According to ML-r2SCAN+rVV10, InAsP3H36N12Cl2 (space group P21/c, no. 14) has an electron effective mass of 1.43 m_e.

At the ML-r2SCAN+rVV10 level, Ge7H8O2S2 (space group P21/c, no. 14) shows an electron effective mass of 1.07 m_e.

At the ML-DFT (r2SCAN) level, YNa3Si2O7 (space group P63, no. 173) shows an electron effective mass of 0.53 m_e.

At the ML-HSE06 with spin-orbit coupling where it matters, over all directions level, BaBi2Ga2O7 (space group C2) shows an electron effective mass of 0.92 m_e.

At the ML-DFT (r2SCAN) level, Sr2CaO3 (space group Pmmn, no. 59) shows an electron effective mass of 0.54 m_e.

According to ML-r2SCAN+rVV10, SnTiLiNa3Se6 (space group C2/c, no. 15) has an electron effective mass of 1.01 m_e.

According to ML-r2SCAN+rVV10, C6H8CdN6O6 (space group P21/c, no. 14) has an electron effective mass of 9.8 m_e.

According to ML-DFT (r2SCAN), MoTbO4Br (space group C2/m, no. 12) has an electron effective mass of 1.53 m_e.

At the ML-r2SCAN+rVV10 level, Y3KO4F2 (space group P-3m1, no. 164) shows an electron effective mass of 0.99 m_e.

At the ML-DFT (r2SCAN) level, lithium aluminum hexafluoride (space group Pna21, no. 33) shows an electron effective mass of 0.70 m_e.

At the ML-r2SCAN+U level, MnLi6Na6O7 (space group R-3m, no. 166) shows an electron effective mass of 0.45 m_e.

At the ML-r2SCAN+U level, ZnNi2Ti3(NbO4)6 (space group P1) shows an electron effective mass of 5.3 m_e.